Neural-network predictions for possibly hypothetical materials:

P-3m1 Ta2C(01-11) on P-4m2 InGaAs2(100) [zincblende (110)] was studied in ML-r²SCAN+rVV10 with HSE06 band edges (remark: this method failed a lab check), where its electron barrier equals -0.2 eV. Within ML-r2SCAN, a (301) slab of tetragonal ZrSi3 (space group I4/mmm, tetragonal) is found to have a surface energy of 1.3 J/m2. Within an ML model of the study of adsorption in HSE06+D4 (starting from r²SCAN's structures), a (102) slab of monoclinic Zn2LaCuNi2W2O12 (space group P2_1, monoclinic) is found to have an adsorption energy of CO by HSE06+D4 of -1.2 eV. HoAcO2S (space group P4mm) was studied in ML-r2SCAN, where its hole mass equals 1.4 m_e.